# Surrogate-model predictions for possibly hypothetical materials (not calculations)

We ran ML-r²SCAN+rVV10 and HSE06 on SiH5MnO4P (Pnma) and found that its phonon contribution to the static permittivity is 2.37.
When AlCoMgS4 (Imma) is calculated with ML-DFT (r2SCAN), the mean-field transition temperature T_MF is 73 K.